Learned estimates of DFT results (not first-principles results):

formula  space group  case  functional  remark  result
trigonal LuSc₂P₃  P3̄m1  -  ML-r2SCAN, quasi-harmonic to first order  -  r²SCAN orientation-averaged coefficient of linear thermal expansion at 300 K 9.6 ppm/K
monoclinic Cs₂Rb₃Na₅Ca₁₀Sb₁₀  P2₁  -  ML-HSE06  -  estimated E_gap 1.85 eV
LaNb8SiS10  P1  -  ML-r2SCAN  -  K0 107 GPa
non-crystalline Ga–Sb–Te–S (8 at.% Ga, 41 at.% Sb, 19 at.% Te and 32 at.% S)  -  -  ML-r2SCAN+D3  a learned potential made the glass  per-atom formation energy -0.19 eV atom⁻¹
hexagonal Ir₁₁AgSn₁₀Te₂  P6̄m2  -  ML-r2SCAN  -  K0 158 GPa
GdOI  P4/nmm  -  ML-r2SCAN+rVV10  -  average electron effective mass 6.7 m₀
tetragonal Sr₅As₃Cl  I4/mcm  (102) face, from the bulk band edges  ML-r2SCAN+rVV10  -  valence band maximum below the vacuum level 2.92 eV
tetragonal Sc₉Mn₄Nb₃Tc₁₂Rh₂  P4/mmm  (112) face  ML-r2SCAN  -  work function φ 3.94 eV